According to ML-r²SCAN shifted to the HSE06 gap, Ce3GaS6 (space group Cmc2_1) has an ideal solar cell efficiency for a 0.5 μm thick absorber with direct absorption only of 9.8 %. At the ML-r²SCAN+rVV10 shifted to the HSE06 gap level, GeSbLi (space group Pnna) shows an ideal solar cell efficiency for a 0.5 μm thick absorber with direct absorption only of 21.7 %. According to ML-r²SCAN shifted to the HSE06 gap, NiPtF6 (space group C2/m) has an ideal solar cell efficiency for a 0.5 μm thick absorber with direct absorption only of 0.0 %. At the ML-r²SCAN shifted to the HSE06 gap level, SrCdP14 (space group Pnma) shows an ideal solar cell efficiency for a 0.5 μm thick absorber with direct absorption only of 17.7 %. According to ML-r²SCAN+rVV10 shifted to the HSE06 gap, C2H10Co2F4N2O6As2 (space group C2/c) has an ideal solar cell efficiency for a 0.5 μm thick absorber with direct absorption only of 0.0 %. According to ML-r²SCAN shifted to the HSE06 gap, SrSc2S4 (space group Pnma) has an ideal solar cell efficiency for a 0.5 μm thick absorber with direct absorption only of 4.8 %. At the ML-r²SCAN+rVV10 shifted to the HSE06 gap level, C13H10BrNb3O2 (space group P-1) shows an ideal solar cell efficiency for a 0.5 μm thick absorber with direct absorption only of 9.6 %. At the ML-r²SCAN+rVV10 shifted to the HSE06 gap level, Bi2BeS4 (space group C2/m) shows an ideal solar cell efficiency for a 0.5 μm thick absorber with direct absorption only of 13.1 %. According to ML-r²SCAN shifted to the HSE06 gap, KGd(NH2)4 (space group C2/c) has an ideal solar cell efficiency for a 0.5 μm thick absorber with direct absorption only of 0.0 %. At the ML-r²SCAN shifted to the HSE06 gap level, HgSc4O6F2 (space group P-1) shows an ideal solar cell efficiency for a 0.5 μm thick absorber with direct absorption only of 0.0 %. According to ML-r²SCAN shifted to the HSE06 gap, Y3RuO6 (space group R-3) has an ideal solar cell efficiency for a 0.5 μm thick absorber with direct absorption only of 12.7 %. According to ML-r²SCAN shifted to the HSE06 gap, Li5BrI4 (space group R-3m) has an ideal solar cell efficiency for a 0.5 μm thick absorber with direct absorption only of 0.1 %. According to ML-r²SCAN+rVV10 shifted to the HSE06 gap, Ag4Te3I2 (space group C2/m) has an ideal solar cell efficiency for a 0.5 μm thick absorber with direct absorption only of 20.5 %. According to ML-r²SCAN shifted to the HSE06 gap, NaAm(GeO3)2 (space group C2/c) has an ideal solar cell efficiency for a 0.5 μm thick absorber with direct absorption only of 1.3 %. At the ML-r²SCAN+rVV10 shifted to the HSE06 gap level, CuAs2Br (space group P2_1/c) shows an ideal solar cell efficiency for a 0.5 μm thick absorber with direct absorption only of 25.6 %. According to ML-r²SCAN shifted to the HSE06 gap, Na3SbBe2O6 (space group C2/m) has an ideal solar cell efficiency for a 0.5 μm thick absorber with direct absorption only of 0.0 %.